compound  symmetry  method  conduction-band effective mass [m_e]
MgCdGeO<sub>4</sub>  Imma, No. 74  ML-HSE06 with spin-orbit coupling where it matters  0.29
Ge<sub>9</sub>H<sub>14</sub>Cl<sub>6</sub>N<sub>2</sub>O<sub>4</sub>  P2<sub>1</sub>, No. 4  ML-r2SCAN+rVV10  1.90
ErCoO3  P21/c  ML-r2SCAN+U  2.26
Zr3Ti2Ag10Se10S5  P-1  ML-r2SCAN  2.70
Y<sub>4</sub>Si<sub>8</sub>Te<sub>5</sub>As<sub>2</sub>H<sub>20</sub>N<sub>6</sub>  P-1, No. 2  ML-r2SCAN+rVV10  0.91
Cs<sub>2</sub>BeGeTe<sub>4</sub>  Cc, No. 9  ML-r2SCAN+rVV10  0.74
C<sub>10</sub>H<sub>20</sub>MgO<sub>12</sub>  P-1, No. 2  ML-r2SCAN+rVV10  6.3
Cs<sub>6</sub>HF<sub>5</sub>  C2/m, No. 12  ML-r2SCAN+rVV10  0.87